Estimates for ideal, clean interfaces

Within surrogate r2SCAN+rVV10, orthorhombic CoB(210) with a cubic LaRu2(110) overlayer is found to have a work of separation W_sep of 3.91 J/m2.
cubic SrPd2(100) with a face-centered cubic Pt(100) overlayer was studied in surrogate r2SCAN+rVV10, where its work of separation W_sep equals 3.58 J/m2.